Crystal, Space group, Method, Valence-band hole effective mass [m_e]
triclinic LiGd10HfScS23, P-1, ML-DFT-r2SCAN, 1.65
trigonal Tl2Cd2SnHg8P2S16, P-3m1, ML-r2SCAN+rVV10, 1.39
monoclinic C6H14Sb8O2, C2/c, ML-r2SCAN+rVV10, 0.81
hexagonal Cs2ReH9, P-62m, ML-DFT-r2SCAN, 10.8
trigonal LaAg2SmO4, P-3m1, ML-DFT-r2SCAN, 2.77
orthorhombic Lu2CrO5, Pnma, ML-r2SCAN+U, 5.6
ZnCd2Hg3Pb2Cl16, P21/c, ML-r2SCAN+rVV10, 3.9
CoFe3Sc3SnO12, P21/m, ML-r2SCAN+U, 5.7